formula & symmetry & method & n_∞ \\
\hline
RbBiMgBr₆ & No. 149 & ML-r2SCAN+rVV10 shifted to the HSE06 gap & 1.93 \\